Q: What does ML-r²SCAN give for melt-quenched amorphous 58.6Y2O3–13.8Sc2O3–15.5ZrO2–12.1HfO2 (mol%) (remark: a learned potential made the glass)?
A: The static dielectric constant is 19.5.